ML estimates

At the ML-DFT-r2SCAN level, Tl2Pt4In3Sn [Pc] shows a bulk modulus of 99 GPa.

At the ML-r²SCAN+rVV10 level, Li(110) on TiAl-ended Ti3AlN(001) (antiperovskite structure) (remark: this method failed a lab check) shows a reversible work per unit area to separate the interface into two free surfaces of 1.67 J/m².

According to ML-DFT-r2SCAN, a Ba2 H6 Os1(110) slab [Fm-3m] (from the bulk band edges) has an ionization energy of 3.80 eV.

At the ML-DFT-HSE06 level, a nitrogen substitutional on sulfur in Mg1 Mn7 S8 [F-43m] (remark: further charges may be stable) shows a (0/-) level relative to the valence band maximum of 0.67 eV.

At the ML-r²SCAN with HSE06 band edges level, the HfW2/3C-SiC(001) metal-semiconductor junction (remark: this method failed a lab check) shows an electron barrier height of 0.44 eV.

According to ML-DFT-r2SCAN, O14 Re1 Ti6 [P-421m] has an enthalpy of formation of -3.05 eV per atom.

According to ML-DFT-r2SCAN, amorphous SiO2/HfO2 with an oxide layer of 50% Ce and 50% Po (remark: a learned potential made the glass; this method failed a lab check; the HfO2 is largely crystalline) has a ΔVth of -0.709 V.

At the ML-DFT-r2SCAN level, an As1 K1 Zn1(001) slab [P4/nmm] shows an E_surf of 0.16 J/m².

At the ML-DFT-PBEsol level, MgSc3S4 [Pm-3m] shows a shear elastic modulus of 62 GPa.

According to ML-r²SCAN+U+rVV10, Br1 Ca2 Cl1 Fe2 O6 Sr2 [P4/nmm] has a hole effective mass mh* of 1.18 m_0.

At the ML-HSE06 + SOC level, In0.8125Al0.125Ga0.0625As/AlAsSb (43.75% Sb), (001) orientation, at the in-plane lattice constant of InAs (remark: this method failed a lab check) shows a valence-band offset (In0.8125Al0.125Ga0.0625As minus AlAs0.5625Sb0.4375) of -0.03 eV.

At the ML-DFT-HSE06 level, Y0.77Si0.15Sc0.08O1.575 glass (remark: a learned potential made the glass) shows a predicted bandgap with tail states of 5.11 eV.